Approximate values from a learned model (not simulated directly)

1. tetragonal InGaSb2 (100) [zincblende (110)]/orthorhombic cesium peroxide (011) stack: ML-r²SCAN+rVV10 with HSE06 band edges VBO (InGaSb2 − CsO) 0.40 eV
2. I41/a CaWO4(001) on I41/a BaMoO4(001): ML-r²SCAN+rVV10 with HSE06 band edges VBO (CaWO4 − BaMoO4) 0.04 eV